Machine-learning estimates, not calculations

1. zinc-blende GaAs, nearest-neighbor F_i–Be_Ga pair: estimated HSE06 binding energy (positive if they attract) (Be_Ga(-1) + F_i(+1) → Be_Ga–F_i(0)) 0.7 eV
2. monoclinic HfO2, nearest-neighbor N_i–La_Hf pair: ML-HSE06 (remark: shallow levels aren't counted) transition level above valence band (+2/+1) 1.24 eV
3. hexagonal La2O3 [P-3m1], nearest-neighbor Fe_i–Ti_La pair: surrogate HSE06 (remark: shallow levels aren't counted) transition level above valence band (+4/+3) 1.5 eV
4. fluorite CaF2, nearest-neighbor Si_Ca–Hf_Ca pair: surrogate HSE06 (remark: shallow levels aren't counted) transition level above valence band (+4/+2) 5.74 eV
5. β-Ga2O3 [C2/m], He diffusing interstitially, neutral: surrogate HSE06 migration barrier 0.5 eV
6. α-quartz SiO2 [P3221], nearest-neighbor Zr_Si–Sb_Si pair: estimated HSE06 binding energy (positive if they attract) (Sb_Si(+1) + Zr_Si(0) → Sb_Si–Zr_Si(+1)) 0.08 eV
7. HfZrO4 [Pc], K on Zr's site next to Mg on Hf's site, an ordered alloy: estimated HSE06 binding energy (positive if they attract) (Fermi level at the conduction band's bottom) -0.62 eV
8. rutile SnO2 [P42/mnm], diffusion of Sn-site Re via Sn vacancies, -1 charge state: surrogate r2SCAN migration barrier 3.9 eV
9. bixbyite In2O3 [Ia-3], Sb on In's site next to interstitial Mn: surrogate HSE06 binding energy (positive if they attract) (Fermi level at the conduction band's bottom) 0.11 eV
10. hexagonal BN, nearest-neighbor K_B–I_N pair: ML-predicted HSE06 binding energy (positive if they attract) (I_N(0) + K_B(-2) → I_N–K_B(-2)) 2.15 eV
11. corundum (Al2O3), nearest-neighbor H_i–Fe_i pair: ML-predicted HSE06 binding energy (positive if they attract) (Fermi level at the valence band's top) -1 eV
12. rhombohedral TaLiO3 [R3c], Ru diffusing interstitially, +1 charge state: estimated r2SCAN migration barrier 1.75 eV
13. diamond-cubic Ge [Fd-3m], diffusion of Ge-site P via Ge vacancies, -1 charge state: ML-predicted HSE06 migration barrier 1.6 eV
14. MgO [Fm-3m], nearest-neighbor H_i–P_Mg pair: ML-estimated HSE06 (remark: shallow levels aren't counted) transition level above valence band (-1/-2) 5.77 eV
15. diamond cubic Si, nearest-neighbor Fe_i–N_Si pair: estimated HSE06 (remark: shallow levels aren't counted) transition level above valence band (+1/0) 0.44 eV
16. zircon-type ZrSiO4, nearest-neighbor Sr_Zr–F_O pair: ML-predicted HSE06 (remark: shallow levels aren't counted) transition level above valence band (+1/-1) 0.81 eV